Surrogate-model predictions

According to ML-estimated r2SCAN+rVV10, an YPt2 (100)/Nb4AlC3 (0001) junction has a separation work of 3.99 J m-2. According to ML-estimated r2SCAN+rVV10, a ferroelectric orthorhombic HfO2 (100)/SrF2 (111) junction has a separation work of 1.07 J m-2. At the ML-estimated r2SCAN+rVV10 level, a PdAs2 (100)/TmNiSb (100) junction (remark: this method failed a lab check: work of separation) shows a separation work of 2.18 J m-2. According to ML-estimated r2SCAN+rVV10, a BaMg2P2 (0001)/Ge (111) junction has a separation work of 1.12 J m-2. According to ML-estimated r2SCAN+rVV10, Cmcm ZrSi(010) on Pm-3m Rb3AuO(110) (remark: this method failed a lab check: work of separation) has a separation work of 0.4 J m-2. According to ML-estimated r2SCAN+rVV10, Pm-3m HoTl(111) on Pm-3m MgAg(111) has a separation work of 1.95 J m-2. According to ML-estimated r2SCAN+rVV10, a TaO2 (100)/TiSi (110) junction has a separation work of 1.67 J m-2. At the ML-estimated r2SCAN+rVV10 level, a ZrTe (11-20)/Ta (100) junction shows a separation work of 2.66 J m-2. At the ML-estimated r2SCAN+rVV10 level, Ir (111) bonded to Nb2O5 (111) (remark: this method failed a lab check: a work of adhesion's change between two substrates) shows an ideal work of separation (W_sep) of 1.36 J m-2. According to ML-estimated r2SCAN+rVV10, an IrO2 (110)/ZnIn2Te4 (001) junction (remark: this method failed a lab check: work of separation) has a separation work of 1.38 J m-2. According to ML-estimated r2SCAN+rVV10, P21/c Ca3WO6(001) on Fm-3m Li2S(110) has a separation work of 1.16 J m-2. According to ML-estimated r2SCAN+rVV10, P63/mmc ZrNi3(0001) on Fd-3m YNi2(111) has a separation work of 4.03 J m-2. According to ML-estimated r2SCAN+rVV10, a cubic GaN (110)/RbSmSe2 (0001) junction has a separation work of 0.41 J m-2. At the ML-estimated r2SCAN+rVV10 level, La (001) bonded to TiN (001) (remark: this method has passed no lab check, and failed one on pairs that react) shows an ideal work of separation (W_sep) of 1.56 J m-2. At the ML-estimated r2SCAN+rVV10 level, Im-3m W(100) on Fm-3m SrS(100) (remark: this method failed a lab check: work of separation) shows a separation work of 1.27 J m-2. According to ML-estimated r2SCAN+rVV10, a LaYO3 (001)/Ba2SnO4 (001) junction has a separation work of 0.78 J m-2. At the ML-estimated r2SCAN+rVV10 level, a Cr3C2 (100)/Hf3Al3C5 (0001) junction shows a separation work of 3.55 J m-2. According to ML-estimated r2SCAN+rVV10, a Cu2GeTe3 (010)/LaOS (201) junction (remark: this method failed a lab check: work of separation) has a separation work of 0.49 J m-2. According to ML-estimated r2SCAN+rVV10, a TmIn3 (100)/Cu (100) junction has a separation work of 2.55 J m-2. At the ML-estimated r2SCAN+rVV10 level, a tetragonal YSi2 (103)/Ta (111) junction shows a separation work of 3.87 J m-2. At the ML-estimated r2SCAN+rVV10 level, a Pt5Se4 (001)/CuGaSe2 (110) junction (remark: this method failed a lab check: work of separation) shows a separation work of 0.6 J m-2. According to ML-estimated r2SCAN+rVV10, a PdSi (101)/AlF3 (10-11) junction (remark: this method failed a lab check: work of separation) has a separation work of 0.39 J m-2. According to ML-estimated r2SCAN+rVV10, P63/mmc Tm(0001) on P4/mmm FePt(100) has a separation work of 4.42 J m-2. According to ML-estimated r2SCAN+rVV10, a PdSi (101)/TiGe2 (010) junction has a separation work of 2.05 J m-2. According to ML-estimated r2SCAN+rVV10, I4/mmm La2O2Te(103) on P42/mnm TiO2(100) has a separation work of 1.1 J m-2. According to ML-estimated r2SCAN+rVV10, a LaRh2 (111)/ZrGe2 (010) junction has a separation work of 3.08 J m-2. According to ML-estimated r2SCAN+rVV10, a Ti3SiC2 (10-12)/ZnF2 (100) junction (remark: this method failed a lab check: work of separation) has a separation work of 2.13 J m-2. According to ML-estimated r2SCAN+rVV10, an IrAs3 (110)/RbCaF3 (110) junction has a separation work of 0.61 J m-2. According to ML-estimated r2SCAN+rVV10, Os(0001) on LiTaO3(10−10) (lithium niobate structure) (remark: this method failed a lab check: a work of adhesion's change between two substrates) has an ideal work of separation (W_sep) of 1.41 J m-2. At the ML-estimated r2SCAN+rVV10 level, I4/mcm Zr2Si(101) on P63/mcm Y5Si3(10-10) shows a separation work of 2.93 J m-2. According to ML-estimated r2SCAN+rVV10, a Co2FeGa (111)/Mo3Si (111) junction has a separation work of 6.09 J m-2. At the ML-estimated r2SCAN+rVV10 level, a MnPt (101)/TmIn3 (111) junction shows a separation work of 2.57 J m-2.